Calculated results with some random noise added

{"compound": "monoclinic hafnia", "space_group": "P21/c", "system": "C–La defect pair (C(O)–La(Hf))", "method": "approximate HSE", "association energy (E_F at midgap, positive = bound) [eV]": 1.23}
{"compound": "diamond-cubic germanium", "system": "Al–Sn defect pair (Al(Ge)–Sn(Ge))", "method": "approximate HSE", "association energy (neutral defects, positive = bound) [eV]": 0.18}
{"compound": "2H-aluminum nitride", "system": "Sc–Y defect pair (Sc(Al)–Y(Al))", "method": "approximate HSE", "association energy (Sc(Al)[0] + Y(Al)[0] -> (Sc(Al)-Y(Al))[0], positive = bound) [eV]": 0}
{"compound": "wurtzite gallium nitride", "system": "Sn–H defect pair (Sn(Ga)–H(i))", "method": "approximate HSE", "association energy (E_F at midgap, positive = bound) [eV]": -0.58}
{"compound": "monoclinic ZrO2", "space_group": "P21/c", "system": "Sr on Zr's site next to a vacancy of O", "method": "approximate HSE", "remark": "the host may rearrange around Sr_Zr(0)", "association energy (neutral defects, positive = bound) [eV]": 7.03}
{"compound": "cubic indium(III) oxide", "system": "C–F defect pair (C(O)–F(i))", "method": "approximate HSE", "remark": "C_O–F_i(+2) can rearrange into a lower defect; the host may rearrange around C_O(+4); F_i can rearrange into a lower defect", "association energy (C(O)[4+] + F(i)[-] + e⁻ -> (C(O)-F(i))[2+], positive = bound) [eV]": 1.83}
{"compound": "β-silicon nitride", "system": "B–Si defect pair (B(Si)–Si(N))", "method": "approximate HSE", "remark": "B_Si–Si_N(0) can rearrange into a lower defect; B_Si–Si_N can rearrange into a lower defect", "association energy (E_F at midgap, positive = bound) [eV]": 1.67}
{"compound": "InGaZnO4", "space_group": "P2/m", "system": "Sn on Ga's site next to Zn on Ga's site, an ordered alloy", "method": "approximate HSE", "association energy (Sn(Ga)[+] + Zn(Ga)[-] -> (Sn(Ga)-Zn(Ga))[0], positive = bound) [eV]": 0.25}
{"compound": "4H-silicon carbide", "space_group": "P63mc", "system": "C–H defect pair (C(i)–H(i))", "method": "approximate HSE", "association energy (C(i)[0] + H(i)[+] -> (C(i)-H(i))[+], positive = bound) [eV]": 2.49}
{"compound": "C", "space_group": "Fd-3m", "system": "Al on C's site next to Ge on C's site", "method": "approximate HSE", "association energy (Al(C)[-] + Ge(C)[0] -> (Al(C)-Ge(C))[-], positive = bound) [eV]": -3.34}
{"compound": "alpha-aluminum oxide", "system": "C–Ga defect pair (C(O)–Ga(Al))", "method": "approximate HSE", "remark": "C_O–Ga_Al(+6) may not be converged; C_O(+6) may not be converged", "association energy (E_F at the VBM, positive = bound) [eV]": 0.04}
{"compound": "beta-gallium(III) oxide", "system": "F–Li defect pair (F(O)–Li(Ga))", "method": "approximate HSE", "association energy (E_F at the CBM, positive = bound) [eV]": 1.87}
{"compound": "quartz (silica)", "space_group": "P3221", "system": "Hf–S defect pair (Hf(Si)–S(O))", "method": "approximate HSE", "association energy (neutral defects, positive = bound) [eV]": 0.2}
{"compound": "monoclinic HZO", "space_group": "Pc", "system": "W–Y defect pair (W(Hf)–Y(Zr)), ordered alloy phase", "method": "approximate HSE", "remark": "some electrons of W_Hf–Y_Zr(-7) may be the host's own; W_Hf–Y_Zr(-7) may not be converged; some electrons of W_Hf(-6) may be the host's own; W_Hf(-6) may not be converged; the host may rearrange around W_Hf(-6)", "association energy (W(Hf)[6-] + Y(Zr)[-] -> (W(Hf)-Y(Zr))[7-], positive = bound) [eV]": -0.98}
{"compound": "rutile tin dioxide", "system": "Ga–N defect pair (Ga(Sn)–N(O))", "method": "approximate HSE", "remark": "Ga_Sn–N_O(+3) has rearranged away from the named sites; N_O(+4) may not be converged; the host may rearrange around N_O(+4)", "association energy (Ga(Sn)[-] + N(O)[4+] -> (Ga(Sn)-N(O))[3+], positive = bound) [eV]": 4.18}
{"compound": "anatase TiO2", "space_group": "I41/amd", "system": "F on O's site next to a vacancy of O", "method": "approximate HSE", "association energy (F(O)[+] + V(O)[2+] -> (F(O)-V(O))[3+], positive = bound) [eV]": -0.14}